Compound  Symmetry  Functional  mh* [m0]
C8H6ClI  P1  ML-r2SCAN+rVV10  5.0
Fr₂Mo₂O₇  P-1, triclinic  ML-r2SCAN meta-GGA  18.0
BGaSe₃TeZn  P1, triclinic  ML-r2SCAN+rVV10  0.62
SrTaF6  R-3m  ML-r2SCAN meta-GGA  22.3
BiLaS₅Sn  P2/m, monoclinic  ML-r2SCAN+rVV10  0.95
NiO₉P₂W  Pnma, orthorhombic  ML-r2SCAN+U  5.8
Cl₆CsLiPt  P312, trigonal  ML-r2SCAN+rVV10  9.8
Al₅Nb₃O₁₂  P-43m, cubic  ML-r2SCAN meta-GGA  4.6